Machine-learning estimates, not calculations

ML-r2SCAN+rVV10 predicts that MoS$_2$(0001) [P6$_3$/mmc] on a LaTaO$_4$(001) [P2$_1$/c] substrate has an interfacial work of separation of 0.41 J/m².
ML-r2SCAN+rVV10 gives NiSi(011) [Pnma] on a LaBi(100) [Fm$\bar{3}$m] substrate an interfacial work of separation of 1.53 J/m².
ML-r2SCAN+rVV10 predicts that HfC(100) [Fm$\bar{3}$m] on a TiGa$_3$(001) [I4/mmm] substrate has an interfacial work of separation of 2.4 J/m².
ML-r2SCAN+rVV10 gives BeSiN$_2$(100) [Pna2$_1$] on a SrGa$_4$O$_7$(100) [C2/c] substrate an interfacial work of separation of 2.93 J/m².
ML-r2SCAN+rVV10 gives SmRh(100) [Pm$\bar{3}$m] on a V$_5$Si$_3$(100) [I4/mcm] substrate an interfacial work of separation of 4.99 J/m².
ML-r2SCAN+rVV10 predicts that ScVO$_4$(100) [I4$_1$/amd] on a TiO$_2$(110) [P4$_2$/mnm] substrate has an interfacial work of separation of 0.82 J/m².
ML-r2SCAN+rVV10 gives Fm-3m Co(110) on P6/mmm YSi2(10-11) an interfacial work of separation of 3.54 J/m².
ML-r2SCAN+rVV10 predicts that the interface between Cd(0001) and RuO$_2$(100) (remark: this method has passed no lab check, and failed one on pairs that react) has an interfacial work of separation of 1.14 J/m².
ML-r2SCAN+rVV10 gives Th(111) [Fm$\bar{3}$m] on a La$_2$O$_3$(0001) [P$\bar{3}$m1] substrate (remark: this method failed a lab check: work of separation) an interfacial work of separation of 1.28 J/m².
ML-r2SCAN+rVV10 predicts that TiRu(111) [Pm$\bar{3}$m] on a Li$_2$Se(111) [Fm$\bar{3}$m] substrate (remark: this method failed a lab check: work of separation) has an interfacial work of separation of 1.85 J/m².
ML-r2SCAN+rVV10 predicts that SrSn(001) [Cmcm] on a GeTe(110) [Fm$\bar{3}$m] substrate (remark: this method failed a lab check: work of separation) has an interfacial work of separation of 0.95 J/m².
ML-r2SCAN+rVV10 gives I41/amd YVO4(110) on I4/mmm Sr4As2O(001) an interfacial work of separation of 0.77 J/m².